Surrogate-model predictions

We ran surrogate HSE06 hybrid DFT on an interstitial vanadium atom adjacent to a substitutional Y impurity at the Zr site in m-ZrO2 (remark: shallow levels aren't counted) and found that its acceptor ionization energy (0/1-) is 4.25 eV.
When a substitutional N impurity at the O site adjacent to a substitutional Cd impurity at the Hf site in monoclinic HfO2 in #14 is calculated with ML-predicted HSE06 hybrid DFT (remark: shallow levels aren't counted), the (4+/3+) defect level above the top of the valence band is 0.26 eV.